Q: What does an ML model of a learned potential give for a-Si15.6Al14.8Sc9.6O45.1N15?
A: The specific mass is 3.01 g/cm^3.

Q: What does ML-HSE06 + spin-orbit coupling give for Ge/In0.6875Ga0.3125As0.0625P0.9375 on In0.54Al0.46As(110) (remark: this method failed a lab check)?
A: The hole barrier from Ge into In0.6875Ga0.3125As0.0625P0.9375 is 0.94 eV.